Estimates, from a fitted model

# ML-estimated formation enthalpy [eV/atom]; ML-estimated isotropic shear modulus [GPa]; ML-estimated highest zone-center phonon frequency [meV]; ML-estimated average volume per atom [Å³]
Dy3TiSr4N7 is -1.44 59 87.6 16.93
Bi3Ca3NaO8 is -2.12 28.7 77.9 16.07
HfS is -1.60 88 37.2 17.12
Si2Se3 is -0.51 11.0 72.0 26.4
Nb2S4O13 is -1.80 17.2 146 14.62
Ho2O4Ca is -3.73 68 79.0 13.83
BaNiC2O6 is -2.01 33.3 186 11.96
NbAl1.41Cu0.59 is -0.43 99 54.4 15.30
Na5InSn3S10 is -0.93 13.0 46.4 24.4
W2Sc3Sm3O15 is -3.37 71 105 12.65
Pb2MoSe5 is -0.43 12.1 40.3 26.9
SnSrTe3 is -0.87 12.8 22.9 34.6
Ni3Ti2Ge is -0.56 73 39.7 13.07
IrBr2O is -0.50 16.7 88.2 21.7
AlPrTb2H12 is -0.50 47.9 198 9.81
Sm2Ge2O7 is -2.91 57 107 13.20
Na3PO4 is -2.51 29.1 135 12.43
RhCrCl6 is -1.13 16.2 47.3 21.9
MnSc is -0.16 42.2 28.1 17.72
SbIr is -0.33 67 26.1 18.86
CoAl2Se4 is -0.87 22.6 49.3 23.0
Na3TaS4 is -1.32 11.0 52.4 22.9
YLiS2 is -2.12 30.9 40.4 20.5
CeSi2O6 is -3.31 48.6 132 13.26